Properties predicted by machine learning for possibly hypothetical materials (not simulated directly):

| formula | method | remark | electron barrier [eV] |
|---|---|---|---|
| a-Ga0.6Tm0.4O1.5/4H-SiC interface | ML-r²SCAN with hybrid band edges | a learned potential made the glass; this method failed a lab check; 4f levels left out | -0.42 |
| a-Lu2O3/MoS2 monolayer interface | ML-r²SCAN with hybrid band edges | a learned potential made the glass; this method failed a lab check | 3.18 |